Values estimated by a neural network for materials that may not exist

compound & space group & method & formation enthalpy [eV atom⁻¹] \\
\hline
RbTlSe$_5$ & No. 8 & ML-r²SCAN+rVV10 & -0.4 \\
Zn$_2$Al$_2$S$_5$ & No. 5 & ML-HSEsol & -1.1 \\
Ta$_3$Cu$_2$Pd$_4$Au$_5$ & No. 12 & ML-r²SCAN & -0.2 \\
YbCuAs$_2$ & No. 129 & ML-r²SCAN & -0.8 \\
KAg9Ga2 & R3m & ML-r²SCAN & 0.0 \\
Pd5Zn5Sb & P3m1 & ML-r²SCAN+rVV10 & -0.4 \\
BaMoO$_3$F$_2$ & No. 59 & ML-HSE & -2.8 \\
Cd$_4$YPd$_5$ & No. 87 & ML-r²SCAN+rVV10 & -0.6 \\